Estimated by a model fitted to DFT

Compound; Functional; Remark; Work of separation W_sep [J/m²]
HfO₂ (1̄11) (baddeleyite type)–Ca (001) interface; surrogate r2SCAN+rVV10; this method failed a lab check: a work of adhesion's change between two substrates; 1.3
Pmmn Cu3Sn(001) on P63/mmc LiO(10-10); surrogate r2SCAN+rVV10; this method failed a lab check: work of separation; 0.5
Fm3̄m Rh (111) on a P6₃/mmc K₃P (101̄0) substrate; surrogate r2SCAN+rVV10; this method failed a lab check: work of separation; 0.8
P6₃/mmc Re (0001) on a Cmcm ZrTe₅ (010) substrate; surrogate r2SCAN+rVV10; -; 1.1
C2/m Ga₂O₃ (100) on a P2₁3 RuSi (100) substrate; surrogate r2SCAN+rVV10; -; 0.9
Fm3̄m Co₂FeAl (100) on a C2/m PaOBr₃ (101̄) substrate; surrogate r2SCAN+rVV10; this method failed a lab check: work of separation; 0.9
C2/m TiO(001) on I4/mmm MoSi2(101); surrogate r2SCAN+rVV10; -; 2.3
Cc Cu₂GeS₃ (010) on a F4̄3m LiAlGe (110) substrate; surrogate r2SCAN+rVV10; -; 1.1
R3̄m Sr₂NI (0001) on a Cmc2₁ Gd₃GaO₆ (110) substrate; surrogate r2SCAN+rVV10; -; 0.3
P6₃/mmc Nb₂AlC (0001) on an I4/mmm WSi₂ (101) substrate; surrogate r2SCAN+rVV10; -; 4.5
F-43m BeSe(110) on Pnma CaTiO3(010); surrogate r2SCAN+rVV10; -; 1.1
Cmcm BaPd(010) on Fm-3m TaC(100); surrogate r2SCAN+rVV10; -; 1.1
P6₃/mmc Ta₃AlC₂ (0001) on a R3̄m B₆P (011̄2) substrate; surrogate r2SCAN+rVV10; this method failed a lab check: work of separation; 5
Fd3̄m HfW₂ (111) on a Fm3̄m Pt (110) substrate; surrogate r2SCAN+rVV10; -; 6.3
Fm-3m Pd(111) on P63/mcm Hf5Al3N(10-10); surrogate r2SCAN+rVV10; -; 4.8
P6₃/mmc V₂AlC (101̄0) on a P3̄m1 Sc₂C (0001) substrate; surrogate r2SCAN+rVV10; -; 2.2
P4/nmm InBi (001) on a Pm3̄m ScPt₃ (111) substrate; surrogate r2SCAN+rVV10; -; 1.8
P3̄m1 Ni₂In₃ (101̄0) on a P3̄m1 Ti₂O (0001) substrate; surrogate r2SCAN+rVV10; -; 3.9
Pm3̄m SrHg (111) on a Pm3̄m HfIr₃ (111) substrate; surrogate r2SCAN+rVV10; -; 2.7
P6/mmm HfB₂ (0001) on a Pm3̄m TmIn₃ (111) substrate; surrogate r2SCAN+rVV10; -; 3.6
Im3̄m Cs (100) on a Fm3̄m NaCl (100) substrate; surrogate r2SCAN+rVV10; this method failed a lab check: work of separation; 0.2
P6₃/mmc Ru (101̄1) on a P6₄22 TaSi₂ (0001) substrate; surrogate r2SCAN+rVV10; -; 5.7
I4/mmm Y2BiO2(001) on F-43m NbRuSb(100); surrogate r2SCAN+rVV10; this method failed a lab check: work of separation; 2.1
Cmce CoGe2(201) on R-3m Ba3As2O8(01-12); surrogate r2SCAN+rVV10; this method failed a lab check: work of separation; 0.6